Estimates, from a fitted model

For each compound: ML-estimated band gap [electron-volts]; ML-estimated thermal conductivity [W/m·K]; ML-estimated bulk modulus [GPa]; ML-estimated high-frequency dielectric constant
Rb0.1Na3.9TiSe4: 2.13 1.00 20.3 4.1
AgSb0.4Er0.6S2: 1.72 0.440 56 8
In1.92Al0.08CuS3.5: 1.49 2.12 62 6.8
CsLaGeSe4: 2.54 0.73 19.5 5.4
In2BiKO5: 2.88 2.12 105 4.5
Be3S7Sb2: 2.13 2.13 31.6 6.7
Rb2ZnBr2F2: 4.96 0.87 25.5 2.6
SnGa3Ag3Se8: 1.70 0.59 38.5 7.0